Neural-network predictions for known or invented materials (not simulated directly):

Q: What does ML-DFT-HSE06 give for a (111)-oriented AlLaO3 surface (Ibca) (from the bulk band edges)?
A: The ionization potential is 6.97 eV.

Q: What does ML-DFT-HSE06 give for a (0001)-oriented Ga2MgS2Te2 surface (R-3m) (from the bulk band edges)?
A: The ionization potential is 5.79 eV.

Q: What does ML-DFT-r2SCAN give for a (112)-oriented LuO4Ta surface (I4_1/amd) (from the bulk band edges)?
A: The ionization potential is 7.75 eV.

Task: estimate the ML-DFT-r2SCAN result for the (0001) surface of Zn2SiO4 (R-3) (from the bulk band edges).
Answer: ionization potential 7.01 eV

Task: estimate the ML-r2SCAN+rVV10 result for a (010)-oriented Se2TeZn3 surface (Cc) (from the bulk band edges).
Answer: ionization potential 5.68 eV

Task: estimate the ML-DFT-HSE06 result for a (100)-oriented Ca2F14ZnZr2 surface (C2/m) (from the bulk band edges).
Answer: ionization potential 10.64 eV

Q: What does ML-DFT-HSE06 give for a (100)-oriented AsO6Sc3 surface (Pbca) (from the bulk band edges)?
A: The ionization potential is 6.43 eV.

Task: estimate the ML-r2SCAN+rVV10 result for the (01-1) surface of Ge5As5P16 (P-1) (from the bulk band edges).
Answer: ionization potential 5.19 eV

Q: What does ML-DFT-HSE06 give for a (100)-oriented Ba3GeO5 surface (I4/mcm) (from the bulk band edges)?
A: The ionization potential is 3.03 eV.

Task: estimate the ML-DFT-HSE06 result for a (301)-oriented Cu3Ga4LaO12 surface (Im-3) (from the bulk band edges).
Answer: ionization potential 7.75 eV

Q: What does ML-DFT-HSE06 give for a (001)-oriented AsCs5Mo4O16 surface (P-1) (from the bulk band edges)?
A: The ionization potential is 6.37 eV.

Task: estimate the ML-DFT-r2SCAN result for a (010)-oriented H3NNaO3P surface (P2_1/c) (from the bulk band edges).
Answer: ionization potential 6.65 eV